Calculated results with some random noise added

alpha-Al2O3, La-on-Al substitution with the La-on-Al substitution as its nearest neighbour | approximate HSE06 | stabilization energy of the pair in La_Al(0) + La_Al(+1) → La_Al–La_Al(+1): 0.33 eV